- C6H4Ag2Au2O5 (P21/c, monoclinic): ML-r²SCAN+rVV10 hole mass 1.87 m_e
- La7RuBr12 (R-3): ML-r²SCAN+rVV10 hole mass 2.66 m_e
- HfO6TiW (P42nm, tetragonal): ML-r²SCAN+U hole mass 5.9 m_e
- Ag2F8PbRu (P2/m, monoclinic): ML-r2SCAN hole mass 6.7 m_e
- Cs2Ca6Ti2Fe4S12O41 (P1): ML-r²SCAN+U hole mass 37 m_e
- GaIn2Na9Te9 (P63/m, hexagonal): ML-r²SCAN+rVV10 hole mass 1.21 m_e
- Na2BeSnSe4 (I-4): ML-r2SCAN hole mass 0.84 m_e
- C16H18FN (C2, monoclinic): ML-r²SCAN+rVV10 hole mass 9.4 m_e